{"formula": "TaGaO4", "sg": "P2/c, no. 13", "case": "point defect N_O", "xc": "ML-DFT-HSE06", "remark": "further charges may be stable", "transition level above valence band (0/-1) [eV]": 2.3}
{"formula": "SiSeS", "sg": "P2_1/c, no. 14", "case": "point defect P_Se", "xc": "ML-DD-RSH-CAM", "remark": "further charges may be stable", "transition level above valence band (0/-1) [eV]": 2.2}
{"formula": "Cu2BiHoO2Se2", "sg": "P4mm, no. 99", "case": "point defect V_Ho", "xc": "ML-r2SCAN with HSE06 band edges", "remark": "further charges may be stable; 4f levels left out", "transition level above valence band (0/-1) [eV]": 0.0}
{"formula": "InZn3AgS5", "sg": "P1, no. 1", "case": "point defect V_Zn", "xc": "ML-DFT-HSE06", "remark": "further charges may be stable", "transition level above valence band (0/-1) [eV]": 0.7}